Within ML-RPBE, the Co3Pt2Ga6(0001) surface (P-3m1) is found to have a RPBE-calculated hydrogen adsorption energy ΔE_H* of -0.13 eV.
Within ML-RPBE, the Bi3RhO6(100) surface (Cmc2_1) is found to have a RPBE-calculated nitrogen adsorption energy ΔE_N* of 2.12 eV.
Within ML-r2SCAN, the Mn5Co4Ru(103) surface (P4/mmm) is found to have an OOH adsorption energy using the regularized-restored SCAN (r²SCAN) functional of 2.33 eV.
the Ca3Se4As4(001) surface (C2/m) was studied in ML-RPBE, where its adsorption energy of OOH calculated with the RPBE functional equals 3.73 eV.